| Crystal | Theory | Remark | Work of separation [J/m²] |
|---|---|---|---|
| Pd(001)/Mo5Si3(101) (W5Si3 structure) | ML-r2SCAN+rVV10 | this method failed a lab check | 4.5 |